Estimated by a model fitted to DFT

At the ML-r2SCAN+rVV10 level, Ir(100) (Fm3̄m) grown on CoPt(101) (P4/mmm) shows a work of separation of 4.83 J/m². According to ML-r2SCAN+rVV10, Pb(100) (Fm3̄m) grown on Nb₄N₅(100) (I4/m) has a work of separation of 1.2 J/m². According to ML-r2SCAN+rVV10, ZrTe₃(101̄) (P2₁/m) grown on BaO₂(001) (I4/mmm) (remark: this method failed a lab check: work of separation) has a work of separation of 0.4 J/m². At the ML-r2SCAN+rVV10 level, V₃Ge(100) (Pm3̄n) grown on ThGe(100) (Fm3̄m) shows a work of separation of 2.49 J/m².